crystal	space group	system	method	remark	result
Rb3Na3FeBiO6	P-1	-	ML-r2SCAN	-	VB1–VB2 splitting 0.015 eV
RaCa2MgSi2O8	Aem2	-	ML-r2SCAN	-	F_vib including zero-point energy at 200 K 64.0 meV/atom
Ni₂Pd₅Cu₄Au	P4/mmm, No. 123	-	ML-r2SCAN	-	energy of the lowest non-ferromagnetic order relative to the ferromagnetic state 0 meV per magnetic atom
Rb2InI5	C2/c	-	ML-HSE06	-	predicted Eg (with SOC) 2.39 eV
Na₃LaY₂Te₆	C2/m, No. 12	-	ML-r2SCAN	-	electronic band gap at the r2SCAN level without SOC 1.63 eV
Zn4Cd8Ir3C9	Pc	-	ML-r2SCAN	-	percentage of solar radiation absorbed by an opaque slab 55.9 %
CoPa2SnO8	Cmmm	-	ML-r2SCAN+U and HSE06	-	integrated molar absorption coefficient of the strongest IR band 3463 km/mol
(101)-oriented Y₁₀S₁₉ surface	P4₂/n, No. 86	from the bulk band edges	ML-r2SCAN	-	electron affinity (EA) 4.30 eV
Pn-3m Ag2O(110) on Cmc21 Ge2ON2(110)	-	-	ML-r2SCAN+rVV10	-	shortest distance across the interface 1.79 angstrom
ScAl7N8	Cm	V on Sc's site	ML-r2SCAN with HSE06 band edges	further charges may be stable	donor ionization energy (+/0) 2.59 eV
CaRhO₂	Pnma, No. 62	-	ML-r2SCAN	-	root mean square (RMS) electron velocity on the Fermi surface 3.63 ×10⁵ m/s
Zr4Ir7Ge6	Im-3m	-	ML-r2SCAN	-	negative ratio of transverse to axial strain 0.285
ordered Sr₀.₅Ca₀.₅MgSn	P-3m1, No. 164	-	ML-r2SCAN	-	visible light transmittance of a 10 nm film 17.0 %
K₃Ho₃HfMgO₉	P2₁2₁2₁, No. 19	at 300 K	ML-r2SCAN	-	κL,c 2.48 W/m·K
MnTa2S4	Fd-3m	-	ML-r2SCAN	-	real part of the dielectric constant at a wavelength of 633 nm 6.1
ordered Rb₀.₅Li₁.₅S	C2/m, No. 12	-	ML-r2SCAN+SOC	-	VB spin-splitting coefficient α 0.0000 eV Å
Y₄ScP₆Pd₄	I4/mmm, No. 139	-	ML-r2SCAN	-	Pugh ratio (K/G) 2.30
ordered Mg₀.₅Zn₀.₅O	Pmc2₁, No. 26	F_O defect	ML-HSE06	further charges may be stable	donor ionization energy (+/0) 0.08 eV
amorphous N69Mg31 oxide	-	-	ML-r2SCAN+rVV10	a learned potential made the glass	mean bond length 1.845 angstrom
Ru₂AlB	Cmcm, No. 63	-	ML-r2SCAN	probably metallic, and in good metals electrons carry most of the heat	minimum phonon thermal conductivity 1.70 W/m·K
Sc₃SnO	P4/mbm, No. 127	-	ML-r2SCAN	-	absorption cross section per unit volume of a small sphere in water from 400 to 700 nm 17.5 μm²/μm³
PtAuTaO₆	P4₂nm, No. 102	-	ML-PBEsol+U	-	electronic part of the polarisability (αel) 20.2 Å³ per formula unit
Fe₂Co₃Si₃	P2, No. 3	-	ML-r2SCAN	-	d ln M/d ln V 1.50
Pu₆GeTe₂O₃	C2/m, No. 12	-	ML-r2SCAN	-	N(EF) including spin-orbit coupling 0.88 per eV per atom